Surrogate-model predictions

## lanthanum monosulfide (100) [Fm-3m] on top of tungsten diselenide (0001) [P6<sub>3</sub>/mmc]
surrogate r²SCAN+rVV10 results
remark: this method failed a lab check: work of separation
ideal work of separation (W<sub>sep</sub>): 0.81 J/m²

## aluminum nitride (11-20) [P6<sub>3</sub>mc] on top of thallium fluoride (100) [Pbcm]
surrogate r²SCAN+rVV10 results
ideal work of separation (W<sub>sep</sub>): 0.6 J/m²

## hafnium dodecaboride (100) [Fm-3m] on top of cesium hydride (100) [Fm-3m]
surrogate r²SCAN+rVV10 results
remark: this method failed a lab check: work of separation
ideal work of separation (W<sub>sep</sub>): 0.69 J/m²

## palladium monogermanide (011) [Pnma] on top of Gd<sub>2</sub>BiO<sub>2</sub> (001) [I4/mmm]
surrogate r²SCAN+rVV10 results
ideal work of separation (W<sub>sep</sub>): 2.25 J/m²

## LiZn (110) [Fd-3m] on top of niobium digermanide (0001) [P6<sub>2</sub>22]
surrogate r²SCAN+rVV10 results
ideal work of separation (W<sub>sep</sub>): 2.31 J/m²

## nickel (111) [Fm-3m] on top of germanium dioxide (10-10) [P3<sub>1</sub>21]
surrogate r²SCAN+rVV10 results
remark: this method failed a lab check: work of separation
ideal work of separation (W<sub>sep</sub>): 2.47 J/m²

## nickel (100) [Fm-3m] on top of triiron aluminide (111) [Fm-3m]
surrogate r²SCAN+rVV10 results
ideal work of separation (W<sub>sep</sub>): 4.31 J/m²

## dinickel boride (101) [I4/mcm] on top of molybdenum disilicide (001) [I4/mmm]
surrogate r²SCAN+rVV10 results
ideal work of separation (W<sub>sep</sub>): 4.45 J/m²

## platinum (100) [Fm-3m] on top of iron diselenide (101) [Pnnm]
surrogate r²SCAN+rVV10 results
remark: this method failed a lab check: work of separation
ideal work of separation (W<sub>sep</sub>): 2.32 J/m²

## I-43d Cu15Si4(110) on Pm-3m ThTe(110)
surrogate r²SCAN+rVV10 results
ideal work of separation (W<sub>sep</sub>): 2.18 J/m²

## titanium nitride (001)–Pt<sub>3</sub>Sn (111) interface
surrogate r²SCAN+rVV10 results
remark: this method has passed no lab check, and failed one on pairs that react
separation work: 2.12 J/m²

## Ba(110) on Si3N4(10−10) (α-silicon nitride structure)
surrogate r²SCAN+rVV10 results
remark: this method failed its lab check
separation work: 2.5 J/m²

## CoGa (111) [Pm-3m] on top of calcium fluoride (111) [Fm-3m]
surrogate r²SCAN+rVV10 results
remark: this method failed a lab check: work of separation
ideal work of separation (W<sub>sep</sub>): 0.99 J/m²

## TiW (110) [Fd-3m] [bcc (110)] on top of TiRe (100) [Pm-3m]
surrogate r²SCAN+rVV10 results
ideal work of separation (W<sub>sep</sub>): 5.59 J/m²

## Pd<sub>3</sub>Sn (111) [Pm-3m] on top of silver (100) [Fm-3m]
surrogate r²SCAN+rVV10 results
ideal work of separation (W<sub>sep</sub>): 2.37 J/m²

## P63/mmc C(0001) on Pm-3m HoHg(100)
surrogate r²SCAN+rVV10 results
ideal work of separation (W<sub>sep</sub>): 1.4 J/m²

## Fm-3m LuS(100) on Pmmn Cu3Al(021)
surrogate r²SCAN+rVV10 results
ideal work of separation (W<sub>sep</sub>): 1.89 J/m²

## tantalum (110) [Im-3m] on top of dizirconium silicide (211) [I4/mcm]
surrogate r²SCAN+rVV10 results
ideal work of separation (W<sub>sep</sub>): 4.34 J/m²

## hafnium monosilicide (001) [Pnma] on top of AgScSe<sub>2</sub> (10-10) [P-3m1]
surrogate r²SCAN+rVV10 results
remark: this method failed a lab check: work of separation
ideal work of separation (W<sub>sep</sub>): 1.54 J/m²

## gallium nitride (110) [F-43m] on top of HgCdTe<sub>2</sub> (112) [P-4m2] [zincblende (110)]
surrogate r²SCAN+rVV10 results
ideal work of separation (W<sub>sep</sub>): 0.86 J/m²

## potassium hexafluorosilicate (111) [Fm-3m] on top of tungsten disulfide (0001) [P6<sub>3</sub>/mmc]
surrogate r²SCAN+rVV10 results
ideal work of separation (W<sub>sep</sub>): 0.23 J/m²

## Fm-3m TiN(100) on P4/mmm NbRu(110)
surrogate r²SCAN+rVV10 results
ideal work of separation (W<sub>sep</sub>): 3.11 J/m²

## lanthanum aluminate (110) [Pm-3m] on top of indium niobate (110) [P2/c]
surrogate r²SCAN+rVV10 results
ideal work of separation (W<sub>sep</sub>): 1.78 J/m²

## zirconium dodecaboride (111) [Fm-3m] on top of iridium (111) [Fm-3m]
surrogate r²SCAN+rVV10 results
ideal work of separation (W<sub>sep</sub>): 5.7 J/m²